Estimated by a model fitted to DFT

film of ZrTe3(10-1) on α-W(110) by ML-estimated r²SCAN+rVV10 -> interfacial work of separation 2.4 J/m²
Fm-3m Ni(100) on R-3m SmSI(0001) by ML-estimated r²SCAN+rVV10 (remark: this method failed a lab check: work of separation) -> interfacial work of separation 0.71 J/m²
Cu(111) on Al2SiO5(001) (andalusite structure) by ML-estimated r²SCAN+rVV10 (remark: this method failed a lab check: a work of adhesion's change between two substrates) -> interfacial work of separation 0.79 J/m²
film of MgTiO3(10-14) on Ca2Si(001) by ML-estimated r²SCAN+rVV10 -> interfacial work of separation 1.59 J/m²
film of ZrC(100) on CdBr2(0001) [4H polytype] by ML-estimated r²SCAN+rVV10 (remark: this method failed a lab check: work of separation) -> interfacial work of separation 0.44 J/m²
film of TaS3(10-1) on A15 W(110) by ML-estimated r²SCAN+rVV10 -> interfacial work of separation 2.67 J/m²
film of AuSn(10-10) on CaCd2As2(10-11) by ML-estimated r²SCAN+rVV10 (remark: this method failed a lab check: work of separation) -> interfacial work of separation 0.8 J/m²
film of Nb3B2(100) on PrHg(110) by ML-estimated r²SCAN+rVV10 -> interfacial work of separation 2.61 J/m²
film of TiRe(100) on Mn2Au(001) by ML-estimated r²SCAN+rVV10 -> interfacial work of separation 4.41 J/m²
film of PtGe2(110) on TiPtGe(100) by ML-estimated r²SCAN+rVV10 (remark: this method failed a lab check: work of separation) -> interfacial work of separation 2.32 J/m²
film of LaH2(111) on InP(110) by ML-estimated r²SCAN+rVV10 (remark: this method failed a lab check: work of separation) -> interfacial work of separation 1.45 J/m²
film of ScNbO4(010) on Ca2ZnN2(001) by ML-estimated r²SCAN+rVV10 -> interfacial work of separation 1.5 J/m²
film of K2Se(111) on HgF2(111) by ML-estimated r²SCAN+rVV10 -> interfacial work of separation 0.7 J/m²
Cmcm TiSi2(010) on Pm-3n Nb3Sn(110) by ML-estimated r²SCAN+rVV10 -> interfacial work of separation 4.93 J/m²
film of Ti3InN(110) on A15 W(110) by ML-estimated r²SCAN+rVV10 -> interfacial work of separation 5.29 J/m²
film of AuSn(10-11) on Li2CeN2(0001) by ML-estimated r²SCAN+rVV10 (remark: this method failed a lab check: work of separation) -> interfacial work of separation 0.98 J/m²